Estimates, from a fitted model

Columns: ML-estimated enthalpy of formation [eV/atom]; ML-estimated elastic modulus [GPa]; ML-estimated volume per atom [Å³/atom]; ML-estimated thermal conductivity [W/m·K]; ML-estimated melting temperature [K]
Rb4TaPO7 is -2.61 53 18.24 0.84 1346
Na2Zr6S13 is -1.77 62 22.2 2.56 1563
CaGe2As4 is -0.37 61 23.6 1.86 965
La2Mn17 is -0.05 140 15.27 3.48 1463
Mg0.95Fe0.05O is -3.02 290 9.42 15.0 2548
Cu2O5 is -0.23 90 11.27 9.3 715
dysprosium diselenide is -1.73 100 22.5 11.6 1799
Cs4Cr5O17 is -1.89 18 19.16 1.45 681
Ti2AlNi is -0.42 150 15.03 17.7 1590
Ag0.89Sb0.11 is -0.01 68 17.91 51 989
titanium(IV) nitride is -1.55 370 9.56 7.1 2238
YbAl20Au2 is -0.20 120 17.68 30.8 1118
Ni2SnO4 is -1.56 190 10.77 11.1 2086
BiIr3 is 0.11 210 16.58 15.8 1766
ScPd2 is -0.84 140 16.46 33.0 1734
Zr5O9 is -3.79 250 11.61 7.8 2840
SrNi5 is -0.09 150 14.46 35.6 1540
KYH4 is -0.50 48 14.88 4.12 1008
Sr2NiRuO6 is -2.07 130 11.96 2.43 1714
O8N2Se is -0.32 22 13.79 2.15 324
LiMnN is -0.58 160 10.37 9.1 1392
Ca3BBr9 is -1.88 20 31.0 0.67 731
Hg3Dy2F12 is -2.81 62 13.37 1.11 923
LiAlH2CO5 is -2.07 77 9.32 2.28 846
GaIO2 [Cmc2_1] is -1.44 72 17.86 3.23 1093
Er2ScSi2Ge3 is -0.71 130 19.16 16.5 1520
InBiS3 is -0.52 53 23.6 0.82 1108
TlTeCl5 is -0.81 17 30.2 0.423 563
GeTiO4 is -2.60 260 10.06 4.97 1575
Fe0.15Ga0.85HO2 is -1.73 160 8.68 4.31 1152
FeCl5 is -0.73 16 26.4 1.67 334
HoOI is -3.01 61 23.5 3.09 1753